Q: What does ML-HSE06+SOC give for the In₀.₉₃₇₅Ga₀.₀₆₂₅As/In₀.₀₆₂₅Al₀.₉₃₇₅Sb heterojunction, (001) orientation, at the in-plane lattice constant of GaAs₀.₃₁₂₅Sb₀.₆₈₇₅ (remark: this method failed a lab check)?
A: The valence band offset (In₀.₉₃₇₅Ga₀.₀₆₂₅As relative to In₀.₀₆₂₅Al₀.₉₃₇₅Sb) is -0.4 eV.